Estimated by a model fitted to DFT

{"compound": "P-3m1 CaMg2Bi2(10-11) on Fm-3m LiF(100)", "method": "estimated r²SCAN+rVV10", "separation work [J m-2]": 0.43}
{"compound": "Pt₃Ge(101) on Mo₃Si(110)", "method": "estimated r²SCAN+rVV10", "separation work [J m-2]": 4.59}
{"compound": "Pm-3m SmRh(110) on I4/mmm BaO2(001)", "method": "estimated r²SCAN+rVV10", "remark": "this method failed a lab check: work of separation", "separation work [J m-2]": 3.24}
{"compound": "Ir(111)/N-terminated Ta₂N(11−21) stack", "method": "estimated r²SCAN+rVV10", "remark": "this method has passed no lab check, and failed one on pairs that react", "ideal work of separation (W_sep) [J m-2]": 3.35}
{"compound": "IrO₂(100) on Pb(111)", "method": "estimated r²SCAN+rVV10", "separation work [J m-2]": 1.85}
{"compound": "Ru₄Si₃(001) on Sr₂B₂O₅(100)", "method": "estimated r²SCAN+rVV10", "remark": "this method failed a lab check: work of separation", "separation work [J m-2]": 0.92}
{"compound": "TaSi₂(0001) on Ta₄N₅(100)", "method": "estimated r²SCAN+rVV10", "separation work [J m-2]": 2.94}
{"compound": "P63/m Nb3S4(10-10) on I4/mcm W5Si3(110)", "method": "estimated r²SCAN+rVV10", "separation work [J m-2]": 2.02}